Estimated by a model fitted to DFT

According to surrogate r²SCAN+rVV10, cubic TbHg(111) on cubic CoSi(111) has a work of separation of 3.2 J/m².
At the surrogate r²SCAN+rVV10 level, fcc Cu(110) on β-Mo2N(001) shows a work of separation of 2.9 J/m².
At the surrogate r²SCAN+rVV10 level, fcc Pd(110) on orthorhombic ScAlN2(010) [wurtzite (10-10)] (remark: this method failed a lab check: work of separation) shows a work of separation of 2.7 J/m².
According to surrogate r²SCAN+rVV10, P63/mmc Ta2GaC(0001) on Fm-3m Li3Sb(111) (remark: this method failed a lab check: work of separation) has a work of separation of 1.7 J/m².
According to surrogate r²SCAN+rVV10, orthorhombic Pd3S(001) on cubic ScNiBi(110) (remark: this method failed a lab check: work of separation) has a work of separation of 2.3 J/m².
According to surrogate r²SCAN+rVV10, I41/a BaMoO4(112) on P63/mmc Li3As(0001) has a work of separation of 0.6 J/m².
At the surrogate r²SCAN+rVV10 level, wurtz-stannite Cu2CdSiS4(010) on scheelite CaWO4(101) shows a work of separation of 0.4 J/m².
At the surrogate r²SCAN+rVV10 level, cubic TiW(110) [bcc (110)] on cubic HfO2(110) (remark: this method failed a lab check: work of separation) shows a work of separation of 2.5 J/m².
According to surrogate r²SCAN+rVV10, Cmcm BaPd(010) on Pm-3m TiIr3(100) has a work of separation of 2.2 J/m².
According to surrogate r²SCAN+rVV10, tetragonal CdZnTe2(100) [zincblende (110)] on cubic C(110) has a work of separation of 1.6 J/m².
At the surrogate r²SCAN+rVV10 level, orthorhombic Cr3C2(001) on cubic ZnSe(100) (remark: this method failed a lab check: work of separation) shows a work of separation of 2.3 J/m².
At the surrogate r²SCAN+rVV10 level, P-3m1 Ni2In3(10-10) on Fm-3m Rh(110) shows a work of separation of 3.5 J/m².